# Properties predicted by machine learning

With ML-r2SCAN, we obtain for the (010) surface of Ba3CaRu2O9 (C2/c) an ionization energy of 3.04 eV. Calculations on the (11-20) surface of SiNF (R3m) with ML-r2SCAN+rVV10 yield an ionization energy of 8.06 eV. Calculations on the (100) surface of NaBeBi (Pnma) with ML-r2SCAN+rVV10 yield an ionization energy of 2.53 eV. With ML-r2SCAN, we obtain for the (10-1) surface of Li2SiO3 (C2/m) an ionization energy of 6.08 eV. Calculations on SrTiSi2O7(111) surface (Cmcm) with ML-r2SCAN yield an ionization energy of 6.48 eV. With ML-r2SCAN+rVV10, we obtain for GeInSe(010) surface (Pbca) an ionization energy of 5.26 eV. With ML-r2SCAN+U, we obtain for LiRuP2O7(20-1) surface (C2) an ionization energy of 6.11 eV. Calculations on the (11-28) surface of Ca3SbAlO3 (P63/mmc) with ML-r2SCAN yield an ionization energy of 3.45 eV. With ML-r2SCAN+rVV10, we obtain for ZnBeTeSe(11-20) surface (R3m) an ionization energy of 5.61 eV. With ML-r2SCAN, we obtain for ZnTiO3(0001) surface (R-3) an ionization energy of 6.59 eV. With ML-r2SCAN, we obtain for YNb3Se6(10-10) surface (P63/mcm) an ionization energy of 4.25 eV. With ML-r2SCAN, we obtain for Sr7Si3Sn3PoF42(120) surface (P42/m) an ionization energy of 8.38 eV. With ML-r2SCAN, we obtain for SrAs2O6(10-14) surface (P63/mcm) an ionization energy of 7.19 eV. Calculations on the (101) surface of KUTiO5 (C2/c) with ML-r2SCAN+U yield an ionization energy of 4.25 eV. Calculations on the (011) surface of Cd2GeP4 (Pnma) with ML-r2SCAN yield an ionization energy of 4.89 eV. With ML-r2SCAN+U, we obtain for the (110) surface of ZnNiTiO(PO4)2 (Pnma) an ionization energy of 7.34 eV.